Neural-network predictions for materials that may not exist (not first-principles results)

Q: What does ML-r²SCAN give for Zr4Bi3 (211) (space group I-43d, no. 220)?
A: The work function Φ is 3.7 eV.

Q: What does ML-r²SCAN give for GeSi15S32 (123) (space group I-4, no. 82)?
A: The specific surface energy is 0.4 J/m2.